| Compound | Space group | System | Theory | Remark | Result |
|---|---|---|---|---|---|
| AlGaGeO<sub>5</sub> | Cmc2<sub>1</sub>, no. 36 | T = 300 K | ML-r2SCAN+U | - | lattice thermal conductivity κ<sub>pure</sub> of isotopically pure material 13.4 W m⁻¹ K⁻¹ |
| amorphous Al<sub>0.71</sub>Ta<sub>0.22</sub>Nb<sub>0.07</sub>O<sub>1.79</sub> | - | - | ML-r2SCAN+rVV10 | a learned potential made the glass | formation energy relative to the pure elements -3.14 eV/atom |